Properties predicted by machine learning (not simulated directly):

Crystal  Space group  Functional  Result
K2PrBr5  Pnma  ML-r2SCAN+rVV10  shear modulus 11.1 GPa
orthorhombic BaBiSi  Cmcm, #63  ML-r²SCAN  plasma frequency 3.82 eV